Note: every value here is a machine-learned estimate of the named method's result; none was calculated or measured. Some random noise has been added.

The ML-estimated HSE06 result for the pair binding energy (positive = bound) for neutral pair from neutral constituents of Mg on Si's site next to Mg on Si's site in diamond cubic Si (Fd-3m) is 1.75 eV.
For Ti(0001) in contact with LaScO3(010) across an interface containing sulfur at a coverage of 0.62 ML (remark: not checked against measurements), the impurity-modified work of separation at the ML-estimated r2SCAN level of theory is 1.4 J m-2.
Result for carbon at an interstitial site at the buried interface of AuAl2-covered Si(001) (remark: an idealized interface), ML-estimated r2SCAN level, segregation energy: about -1.8 eV.
Based on ML-estimated HSE06, the incremental binding energy (separate cluster and interstitial minus the combined complex, all neutral) for interstitial hydrogen trapped by the dopant-decorated vacancy Ga4V in α-Ge is estimated at 2.1 eV.
ML-estimated HSE06 interstitial trapping energy (energy before capture minus energy after, neutral charge states throughout) for an extra aluminum atom between lattice sites added to a complex of one vacancy and two Te on adjoining lattice sites in germanium: about 3.1 eV.
Next is TiSb on Si(001) with substitutional germanium at the interface (remark: an idealized interface), where ML-estimated r2SCAN puts the interfacial dopant segregation energy at -0.1 eV.
ML-estimated HSE06 | one copper atom in an interstitial position held at the dopant-decorated vacancy MgV in germanium | trapping energy (energy released when the neutral cluster binds one more neutral interstitial) | 2.5 eV
For aluminum on a host lattice site at the Si(001) face beneath a layer of LaSn3 (relaxed from COD 5910073) (remark: an idealized interface), ML-estimated r2SCAN gives the interface segregation energy as -1.58 eV.
[ML-estimated HSE06] The association energy (isolated defects minus complex) for neutral defects for Si on Hf's site next to Zr on Hf's site in HfO2 (Pca21) is 0.4 eV.
For TiB(101) covered first with carbon at 10.1 atoms per nm² and then with NiAl(110) (remark: this method has passed no lab check, and failed one on pairs that react), the relaxed work of separation (impurity left on the energetically preferred surface) at the ML-estimated r2SCAN+rVV10 level of theory is 2.4 J m-2.
The binding energy (positive if they attract) (between neutral defects) for the complex formed by C on the O site and the Nb interstitial in ceria (CeO2), according to ML-estimated HSE06, is 2.8 eV.
